Sr3Mn(SO4)2(OH)6·3H2O (space group P63/mmc) / ML-r²SCAN+U and HSE06 / electronic permittivity 2.63
junction between AgNbO3 and PbHfxGe1−xO3 (x = 0.25), (001) orientation, at the in-plane lattice constant of ScGaO3 / an ML model of a dielectric-dependent hybrid + SOC (remark: this method failed a lab check) / electron barrier from the first layer into the second 0.88 eV
AgZn5Be (space group P4/mmm), (112) surface / ML-r²SCAN / surface energy 0.84 J/m²
(100) α-Gd2S3 surface / ML-r²SCAN / surface energy 0.60 J/m²
triclinic K3RbCu2I2Cl8 (space group P1) / ML-r²SCAN+rVV10 / energy of formation -1.36 eV per atom
(100) tetragonal Cs3Ca2F7 surface (space group I4/mmm) / ML-r²SCAN / ionization potential 6.57 eV
BaY2S4 (space group Cmcm), at 300 K / ML-r²SCAN / isotopically pure lattice thermal conductivity 3.4 W/(m K)
amorphous Ga7S93 / an ML model of a learned potential / density 2.13 g/cm³
(211) tetragonal Mg31CrO32 surface (space group P4/mmm) / ML-r²SCAN / surface energy 1.38 J/m²
B2 TmTl(110) on tetragonal Cu2ZnSiTe4(001) / ML-r²SCAN+rVV10 (remark: this method failed a lab check) / work of separation 1.35 J/m²
amorphous Ta69Zr25Ti6 oxide / ML-r²SCAN (remark: a learned potential made the glass) / static dielectric constant 20.1
junction between In0.25Al0.75As0.5625P0.4375 and InxAl1−xP (x = 0.5625), (001) orientation, at the in-plane lattice constant of In0.375Ga0.625As / ML-HSE06 + SOC (remark: this method failed a lab check) / hole barrier from the first layer into the second 0.14 eV
1T-TaSe2 contact to ML α-In2Se3 (octahedral In down) / ML-r²SCAN+rVV10 / unrelaxed work of separation 0.26 J/m²
LaNiO2(O2) (space group P21/c), N on O's site, in the growth that favours it most / ML-r²SCAN with HSE06 band edges (remark: further charges may be stable) / formation energy with Fermi level in mid gap 3.68 eV
RbLi2PO4 (space group Pmn21) / ML-r²SCAN / static permittivity 6.29
Si(110)/Mo3Os interface / ML-r²SCAN with HSE06 band edges (remark: this method failed a lab check) / electron barrier 0.51 eV